Approximate values from a learned model for known or invented materials (not first-principles results)

Formula; Method; Remark; ΔE_c (Dy0.8Ba0.2O1.4 relative to 4H-SiC) [eV]
Dy0.8Ba0.2O1.4/4H-SiC insulator-semiconductor interface; ML-r2SCAN with hybrid band edges; "a learned potential made the glass; this method failed a lab check; 4f levels left out"; -0.28